Pd6BiSe2 in I4mm, (103) face | ML-r2SCAN+rVV10 | E_surf: 0.96 J/m2